# Learned estimates of DFT results for known or invented materials

ML-r2SCAN predicts that amorphous As21Se53Te26 (remark: a learned potential made the glass) has an ε(0) of 17.

ML-r2SCAN gives Ti5Mo3 (space group C2/m) an E_f of -0.1 eV atom⁻¹.